Estimated by a model fitted to DFT

When hexagonal Sr (0001)/cubic MgAl2O4 (111) is calculated with estimated r²SCAN+rVV10 (remark: this method failed a lab check: work of separation), the work of separation is 2.62 J/m². We ran estimated r²SCAN+rVV10 on tetragonal FePd (101)/hexagonal HfB2 (10-11) and found that its work of separation is 4.09 J/m².